These calculated values have been blurred a little, so none is exact

tetragonal SrTiO3 (I4/mcm), La on the Sr site paired with Mg in place of one Ti atom by approximate HSE06 (remark: sensitive to the host's soft mode; the perfect host can distort, which the reference lacks; the host may rearrange around La_Sr–Mg_Ti(+1); the host may rearrange around Mg_Ti(0)) → binding energy (positive if they attract) (Fermi level at the host's own trapped hole's level) -0.16 eV
diamond cubic Si (Fd-3m), Al at a site normally held by Si and Bi at a site normally held by Si on neighbouring sites by approximate HSE06 → reaction energy gain for Al_Si(-1) + Bi_Si(+1) → Al_Si–Bi_Si(0) 0.54 eV
C (Fd-3m), Si-on-C substitution as a nearest neighbour of the N-on-C substitution by approximate HSE06 → binding energy (positive if they attract) (Fermi level at the conduction band's bottom) 1.77 eV
monoclinic HfO2 (P21/c), single In atom replacing Hf directly beside the Ti_Hf substitutional defect by approximate HSE06 (remark: the host may rearrange around In_Hf–Ti_Hf(+1)) → ε(+1/0) measured down from the conduction band edge 5.02 eV
InGaZnO4 (P2/m), V_In vacancy paired with a hydrogen atom at an interstitial site, an ordered alloy by approximate HSE06 → defect-pair binding energy for v_In(-2) + H_i(+1) → v_In–H_i(-1) 2.3 eV
beta-Si3N4 (P63/m), B substituting for Si paired with interstitial O by approximate HSE06 (remark: the host may rearrange around B_Si–O_i(-3); B_Si–O_i can rearrange into a lower defect; the host may rearrange around O_i(-2)) → pair binding energy (B_Si(-1) + O_i(-2) → B_Si–O_i(-3)) -0.27 eV
anatase TiO2, one H atom in an interstitial position paired with Nb at a site normally held by Ti at nearest-neighbour distance by approximate HSE06 → Fermi-level-dependent binding energy at mid-gap 0.35 eV
HfSiO4 (I41/amd), hafnium vacancy beside silicon at a hafnium site by approximate HSE06 (remark: the host may rearrange around Si_Hf–v_Hf(+3); the host may rearrange around Si_Hf–v_Hf(+2)) → transition level above valence band (+3/+2) 0.21 eV
wurtzite GaN (P63mc), P on the N site next to a F interstitial by approximate HSE06 (remark: F_i can rearrange into a lower defect) → binding energy of the neutral pair 0.1 eV
hexagonal La2O3, complex of Al occupying one La site and the O monovacancy at nearest-neighbour separation by approximate HSE06 → energy released by the reaction Al_La(0) + v_O(+2) → Al_La–v_O(+2) 0.38 eV
bulk 2H-WSe2, V_Se defect adjacent to a vacancy on the W sublattice by approximate HSE06 (remark: a lower state of v_Se–v_W(-1) may be missing) → transition level above valence band (0/-1) 0.36 eV
BeO (P63mc), bromine migration by the interstitial mechanism, wurtzite, charge -1 by approximate HSE06 → kinetic barrier to long-range diffusion (in all three dimensions) 2.88 eV
4H-carborundum, vanadium on the silicon site neighboring phosphorus on the carbon site by approximate HSE06 hybrid DFT → transition level above valence band (+2/+1) 1.01 eV
monoclinic ZrO2 (P21/c), one Cl atom in place of a host O atom in the first coordination shell of a single O interstitial by approximate HSE06 (remark: Cl_O–O_i(+5) has rearranged away from the named sites; the host may rearrange around Cl_O–O_i(+5); Cl_O–O_i(+5) may not be converged; the host may rearrange around Cl_O(+3)) → equilibrium binding energy at the host's own trapped hole's level -0.14 eV
HfZrO4 (Pc), oxygen atom at an interstitial site, an ordered alloy by approximate HSE06 (remark: the host may rearrange around O_i(+2)) → ε(+2/0) referenced to the valence band edge 1.28 eV
α-Al2O3, nearest-neighbour configuration of the V_O defect and Ga on the Al sublattice by approximate HSE06 → E_B (neutral) 1.44 eV